Estimates for ideal, clean interfaces

* P4/mbm Nb3Si2(100) on I41md NbAs(103): ML-r2SCAN+rVV10 work of interfacial separation 2.88 J/m²
* Imm2 Cu2SnTe3(010) on F-43m TiNiSn(110): ML-r2SCAN+rVV10 (remark: this method failed a lab check: work of separation) work of interfacial separation 2.32 J/m²
* Pt3Sn(111)/HfSi(210) (FeB type) interface: ML-r2SCAN+rVV10 (remark: this method has passed no lab check, and failed one on pairs that react) work of separation (WoS) 3.47 J/m²
* hexagonal Tc(10-10)/orthorhombic ScGe(111) interface: ML-r2SCAN+rVV10 work of interfacial separation 3.37 J/m²
* P4/mcc NbTe4(100) on R-3m MgCN2(01-12): ML-r2SCAN+rVV10 (remark: this method failed a lab check: work of separation) work of interfacial separation 0.27 J/m²
* orthorhombic Cu3Sn(001)/orthorhombic Ag2BaSnSe4(010) interface: ML-r2SCAN+rVV10 (remark: this method failed a lab check: work of separation) work of interfacial separation 0.87 J/m²
* CsCl-type HoMg(100)/cubic Ca(110) interface: ML-r2SCAN+rVV10 work of interfacial separation 1.42 J/m²
* orthorhombic TiSi(001)/CaF2-type NiSi2(111) interface: ML-r2SCAN+rVV10 work of interfacial separation 2.78 J/m²
* hexagonal Ti(0001)/tetragonal ZrSiS(001) interface: ML-r2SCAN+rVV10 work of interfacial separation 3.01 J/m²
* P-6m2 ZrTe(10-10) on P63/mcm Zr5Al3C(10-10): ML-r2SCAN+rVV10 work of interfacial separation 1.71 J/m²
* CrSi2-type TaGe2(0001)/hexagonal AuSn(10-10) interface: ML-r2SCAN+rVV10 work of interfacial separation 1.71 J/m²
* tetragonal HfSiS(001)/hexagonal SrAg5(10-10) interface: ML-r2SCAN+rVV10 work of interfacial separation 1.11 J/m²